Machine-learning estimates for real and hypothetical materials:

compound & symmetry & system & method & remark & result \\
\hline
K3Ge(OH)S3·H2O & P-1 & V on Ge's site & ML-HSE & further charges may be stable & (0/1−) acceptor level above the valence band 2.8 eV \\
polar orthorhombic hafnia-structured ZrO$_2$ (110) covered by Sc (0001) & - & - & ML-r²SCAN+rVV10 & this method failed a lab check & ideal work of separation 2.5 J/m2 \\